Estimates, from a fitted model

For each compound: ML-estimated T_m [K]; ML-estimated Debye θ [K]
BiCs3F6 is 959, 157
Co3Cu [Pnma, No. 62] is 1434, 420
C2LiN4Y is 1347, 409
Ti2.46Mn0.54 is 1516, 387
BaPt4Tb2 is 1861, 201
GaInMgTe4 is 1061, 183
Li3Be2Fe3O8 is 1483, 637
Au2Cl3Cs [Cmcm, No. 63] is 522, 85.3
AlSe is 1375, 243
AgRh is 1529, 289
Bi2Fe3PtS7 is 1224, 232
Gd26In9Zn8 is 1285, 200
MoSe18Sn8 is 924, 179
MnBiPt is 1197, 171
CaF3K is 1409, 419
Cd0.11Cs0.89I is 815, 111
Rb3Rh2I9 is 750, 109
Ag3HgBr5 is 607, 104
Li7N4Sb is 1176, 615
CaCsI3 is 925, 118
Bi2Cl9Rb3 is 848, 157
BaBrF5 is 615, 197
Br3RbZn [Pnma, No. 62] is 633, 133
Fe7Ni2 is 1550, 397
DyFe10Ta2 is 1711, 376
K0.22Cs0.78Cl is 891, 170
Eu3Pb13Rh8 is 1134, 171
Cr3Pb2S2 is 1181, 197
Br21Ce6Cl6Cs5Ti is 848, 131
LiRhSb2 [Fm-3m, No. 225] is 1234, 249
AlTaTe4 is 1255, 168
N8Zr7 is 3144, 564